Wherever a method is named below, the value is a machine-learned estimate of what it would give, not a calculation or measurement. Some random noise has been added.

The binding energy (energy released when two neutral defects form a neutral pair) obtained with ML-estimated HSE06 for Pt substituting for Si paired with Li at an interstitial site at nearest-neighbour distance in silicon is 1.6 eV.
Question: For Zn occupying one Si site and the Cr interstitial side by side in Si, what is the binding energy (energy released when two neutral defects form a neutral pair) in ML-estimated HSE06? Answer: about 2.6 eV.
Our ML-estimated HSE06 estimate of the interstitial detachment energy (cost of moving the added interstitial far from the cluster, all species neutral) for one Cr atom in an interstitial position held at a vacancy with four B on neighbouring lattice sites in silicon is about 2.62 eV.
The ML-estimated HSE06 defect-pair binding energy for the first-neighbour pair formed by substitutional Hf on the Ge site and Al substituting for Si in SiGe (remark: all defects neutral) is 0.4 eV.
Estimated total association energy (energy released when the vacancy and all dopants come together, all species neutral) for the In2SiV complex in Ge (Fd-3m) (ML-estimated HSE06): 2.2 eV.
The ML-estimated r2SCAN data give the segregation energy (energy change on moving the dopant from inside the semiconductor to its most stable interface site) for a single Al atom replacing Si at the interface between Er and Si(111) (remark: an idealized interface) as -0.9 eV.
